Neural-network predictions for possibly hypothetical materials (not first-principles results)

C$_{15}$H$_{10}$Cl$_2$O$_2$ [P$\bar{1}$] | ML-HSE06 | estimated band gap 3.5 eV
GaInTe$_3$ [P2$_1$/c] | ML-HSE06 | estimated band gap 1.3 eV